Machine-learning estimates for materials that may not exist (not calculations):

Q: What does ML-r2SCAN give for Cr6 Ga7 Mo6 O1 in P3m1, No. 156?
A: The elastic shear modulus is 83 GPa.

Task: estimate the ML-r2SCAN result for Cu3 Sc4 Y2 Zn6 in R3̄m, No. 166.
Answer: elastic shear modulus 39.8 GPa